Predictions of a model fitted to DFT for real and hypothetical materials (not calculations).

[ML-DD-RSH-CAM] MnMgSe2 in P-4m2, tetragonal, fluorine dopant on a selenium site (remark: further charges may be stable): transition level above valence band (0/-1) = 3.25 eV
[ML-r²SCAN] amorphous Y48Si36Sc16 oxide (remark: a learned potential made the glass): formation energy = -3.47 eV/atom
[ML-r2SCAN+rVV10] Bi2WDy5 in P312, trigonal: bulk modulus = 66 GPa
[ML-r2SCAN with HSE06's shift] amorphous B41Si35Li24 oxide (remark: a learned potential made the glass; this method failed a lab check): estimated Tauc gap = 7.40 eV
[an ML model of a dielectric-dependent hybrid+SOC] β-Al0.5In0.25Ga1.25O3–β-Al1.5In0.5O3 heterointerface grown on β-Ga2O3(010) (remark: this method failed a lab check): electron barrier from the first layer into the second = 0.58 eV
[ML-r²SCAN] Al4Mg3La2Ca3N3 in P4/mmm, tetragonal, Ca–La exchange defect, charge: 0: energy to exchange two nearby atoms = 0.18 eV
[ML-r2SCAN+D3] non-crystalline Ge18Si13As18Te44Se7 (at.%) (remark: a learned potential made the glass): estimated gap without tail states = 1.16 eV
[ML-r2SCAN with HSE06's shift] non-crystalline (HfO2)0.837(Li2O)0.163 (remark: a learned potential made the glass; this method failed a lab check): estimated Tauc gap = 5.57 eV
[ML-r2SCAN+U] CrMoO4 in I4/mmm, (116) surface: surface energy = 1.20 J/m²
[ML-HSE06+SOC] AlAs0.4375Sb0.5625–Al0.875Ga0.125Sb heterointerface grown on InP(001) (remark: this method failed a lab check): hole barrier from the first layer into the second = -0.49 eV
[ML-r2SCAN+rVV10] ZnSiO3(100) (C2/c) deposited on Cu(111) (Fm-3m) (remark: this method failed a lab check): work of separation = 1.40 J/m²
[ML-HSE] Li3YAs2 in P-3m1, interstitial Y (remark: further charges may be stable): transition level above valence band (+1/0) = 0.46 eV